The ML-estimated band gap energy of Cd₄Sn₀.₈₅Si₀.₁₅Se₆ (room temperature) is 1.47 electronvolts.
The ML-estimated band gap energy of Si₀.₆Te₀.₄S₀.₆₂Se₁.₃₈ (room temperature) is 1.23 electronvolts.
The ML-estimated band gap energy of Na₂Zn₂S₀.₇₅Se₂.₂₅ (room temperature) is 2.75 electronvolts.
The ML-estimated band gap energy of SiH₆BF₄Cs₃ (room temperature) is 6.20 electronvolts.